According to ML-HSE06, tetragonal K<sub>6</sub>IrC<sub>8</sub> [I4/mmm] has a predicted energy gap of 1.58 eV.

At the ML-r2SCAN+rVV10 level, amorphous Ge49In20S31 (remark: a learned potential made the glass) shows a formation energy of -0.16 eV atom⁻¹.